Machine-learning estimates for real and hypothetical materials

| Compound | Functional | Remark | Young's modulus [GPa] |
|---|---|---|---|
| a-Si0.91Ta0.09O0.63N0.94 | ML-r2SCAN+rVV10 | a learned potential made the glass | 176 |
| a-SrO-ZrO2-BaO (molar ratio 53:39:8) | ML-r2SCAN+rVV10 | a learned potential made the glass | 70 |
| W77B20Co3 metallic glass | ML-DFT-r2SCAN | a learned potential made the glass; the modulus is about 15% above a fully relaxed glass's | 256 |
| amorphous Ba85Zr15 oxide | ML-r2SCAN+rVV10 | a learned potential made the glass | 42.5 |
| amorphous Fe46B26Hf28 | ML-DFT-r2SCAN | a learned potential made the glass; the modulus is about 15% above a fully relaxed glass's | 154 |
| Al68Nb28Ti4 metallic glass | ML-DFT-r2SCAN | a learned potential made the glass; the modulus is about 15% above a fully relaxed glass's | 140 |
| a-HfO2-In2O3-B2O3-Y2O3 (molar ratio 55.1:20.3:19.6:5.1) | ML-r2SCAN+rVV10 | a learned potential made the glass | 110 |
| a-Ta2O5-Al2O3 (molar ratio 58:42) | ML-r2SCAN+rVV10 | a learned potential made the glass | 104 |
| a-Al2O3-TiO2-WO3-ZrO2 (molar ratio 32.5:29.1:19.9:18.5) | ML-r2SCAN+rVV10 | a learned potential made the glass | 116 |
| amorphous In17Sb8Sr58Se17 | ML-r2SCAN+rVV10 | a learned potential made the glass | 28.9 |
| a-Al0.52La0.48O0.6N0.6 | ML-r2SCAN+rVV10 | a learned potential made the glass | 105 |
| a-ZrO2-HfO2-TiO2-Y2O3 (molar ratio 48.1:25.7:19.3:7) | ML-r2SCAN+rVV10 | a learned potential made the glass | 136 |
| a-Si0.81H0.19 (density 2.513 g/cm³) | ML-r2SCAN+rVV10 | a learned potential made the glass | 123 |
| a-Se41Te35Ga24 | ML-r2SCAN+rVV10 | a learned potential made the glass | 23.4 |
| a-SiO2-MgO-B2O3-Y2O3 (molar ratio 69.1:26.2:2.6:2.1) | ML-r2SCAN+rVV10 | a learned potential made the glass | 76 |
| amorphous Al48Zr27Bi25 oxide | ML-r2SCAN+rVV10 | a learned potential made the glass | 104 |
| a-Zr0.6Y0.4ON0.54 | ML-r2SCAN+rVV10 | a learned potential made the glass | 129 |
| amorphous S61La33Al6 oxide | ML-r2SCAN+rVV10 | a learned potential made the glass | 50.5 |
| amorphous Fe82Sc18 | ML-DFT-r2SCAN | a learned potential made the glass; the modulus is about 15% above a fully relaxed glass's | 111 |
| a-SiO2-CaO-La2O3 (molar ratio 65.9:25.9:8.1) | ML-r2SCAN+rVV10 | a learned potential made the glass | 71 |
| a-Sb57Se30Si13 | ML-r2SCAN+rVV10 | a learned potential made the glass | 25.6 |
| a-Si0.55La0.45O0.92N0.57 | ML-r2SCAN+rVV10 | a learned potential made the glass | 98 |
| amorphous C96H4 at 3.389 g/cm³ | ML-r2SCAN+rVV10 | a learned potential made the glass | 723 |
| a-Nb2O5-In2O3-GeO2 (molar ratio 54.6:30.6:14.8) | ML-r2SCAN+rVV10 | a learned potential made the glass | 81 |
| a-B2O3-SiO2-Al2O3-ZrO2 (molar ratio 21.1:40.8:19.7:18.3) | ML-r2SCAN+rVV10 | a learned potential made the glass | 71 |
| a-Ta2O5-SiO2-ZrO2 (molar ratio 38.9:44.4:16.7) | ML-r2SCAN+rVV10 | a learned potential made the glass | 81 |
| a-Te40Ge33Sb27 | ML-r2SCAN+rVV10 | a learned potential made the glass | 29.4 |
| Zr67C28P5 metallic glass (density 2.517 g/cm³) | ML-r2SCAN+rVV10 | a learned potential made the glass | 140 |
| amorphous Sn82Ge13W5 oxide | ML-r2SCAN+rVV10 | a learned potential made the glass | 114 |
| amorphous Sb79P21 oxide | ML-r2SCAN+rVV10 | a learned potential made the glass | 65 |
| amorphous In40Ga34Zn26 oxide | ML-r2SCAN+rVV10 | a learned potential made the glass | 105 |
| a-Al2O3-P2O5-SiO2 (molar ratio 44.3:19.7:36.1) | ML-r2SCAN+rVV10 | a learned potential made the glass | 85 |